Estimates from a network trained on simulations (not simulated directly).

[ML-r2SCAN+rVV10] Pbcm CaNb2O4(100) on Imma MgB7(011): interface dipole Δ = -1.0 eV
[ML-r2SCAN+rVV10] hexagonal La10Si8O3 (10-10)/cubic Rb2Te (111), coincidence cell 2: interface dipole Δ = 1.6 eV
[ML-r2SCAN+rVV10] Heusler Co2MnGe (100)/orthorhombic Ag3PS4 (100), coincidence cell 2: interface dipole Δ = -0.8 eV
[ML-r2SCAN+rVV10] fcc Al (111)/cubic ZrO2 (111): interface dipole Δ = 0.4 eV
[ML-r2SCAN+rVV10] cubic TbHg (110)/pyrochlore La2Zr2O7 (110): interface dipole Δ = 1.5 eV
[ML-r2SCAN+rVV10] Pm-3n Mo3Ge(100) on Pnna BiNbO4(110), fit 3: interface dipole Δ = -0.4 eV
[ML-r2SCAN+rVV10] I4/mcm Fe2B(211) on R-3 In6WO12(12-3-1): interface dipole Δ = 0.2 eV
[ML-r2SCAN+rVV10] aragonite-type LaBO3 (100)/orthorhombic La2TiO5 (010): interface dipole Δ = 0.5 eV
[ML-r2SCAN+rVV10] hexagonal Nb4AlC3 (0001)/α-SrTa2O6 (100): interface dipole Δ = 1.1 eV
[ML-r2SCAN+rVV10] cubic HfPdSn (110)/PbFCl-type SmOCl (001): interface dipole Δ = 0.6 eV
[ML-r2SCAN+rVV10] chalcopyrite MgGeP2 (001)/trigonal MgI2 (0001): interface dipole Δ = 0.4 eV
[ML-r2SCAN+rVV10] hexagonal LaCu2 (10-11)/tetragonal CdSnAs2 (100): interface dipole Δ = -1.3 eV
[ML-r2SCAN+rVV10] cubic Ta3Al2C (100)/orthorhombic Sb2S3 (100): interface dipole Δ = -0.7 eV
[ML-r2SCAN+rVV10] trigonal La2O3 (0001)/trigonal SrMg2Sb2 (0001): interface dipole Δ = -0.9 eV
[ML-r2SCAN+rVV10] Pmmn CuTe(001) on F-43m GaP(111)B, fit 2: interface dipole Δ = -0.7 eV
[ML-r2SCAN+rVV10] F-43m NiMnSb(110) on F-43m AlAs(110): interface dipole Δ = 0.0 eV